Properties predicted by machine learning for real and hypothetical materials

Calculations on a-Ta₀.₇₂La₀.₂₈O₂.₂₂ with ML-r2SCAN+rVV10 (remark: a learned potential made the glass) yield an E_form of -3.26 eV/atom. Calculations on NaLaLuBr3F4 in P42/m with ML-DFT-r2SCAN yield a G-modulus of 16.8 GPa. Calculations on Ba1 Mo6 Te6 in P6₃mc, hexagonal with ML-r2SCAN+rVV10 yield a predicted band-gap energy of 0.00 eV. With ML-r2SCAN+rVV10, we obtain for bilayer InTe (remark: this method failed a lab check) a W_sep of 0.229 J/m2. Calculations on Al1 F1 O5 Se2 in P2/c, monoclinic with ML-DFT-HSE06 yield a predicted band-gap energy of 5.42 eV. Calculations on 1L SnS₂ supported on ZrSiS with ML-r2SCAN+rVV10 yield an unrelaxed work of adhesion of 0.24 J/m2. Calculations on Rb3UCe3S8 in R-3m with ML-r2SCAN+rVV10 yield a predicted band-gap energy of 0.41 eV. Calculations on Cs7AgSnS6 in C2 with ML-r2SCAN+rVV10 yield an effective mass of electrons of 0.50 m0. With ML-r2SCAN+rVV10 with HSE06 band edges, we obtain for CuZn(110) on Ta2O5(110) (B-type pentoxide structure) a Schottky barrier to the conduction band of 1.68 eV. Calculations on Ge on N's site in ZnGa3ON3 in P1 with ML-DFT-HSE06 (remark: further charges may be stable) yield a (1−/0) charge transition level above the VBM of 1.77 eV. Calculations on As4 Ca2 Ge2 S12 Sn1 in Pnma, orthorhombic with ML-r2SCAN+rVV10 yield a compression modulus of 25.9 GPa. With ML-DFT-r2SCAN, we obtain for Li2Ga7Cu5S14 in I-4 an effective mass of electrons of 0.234 m0.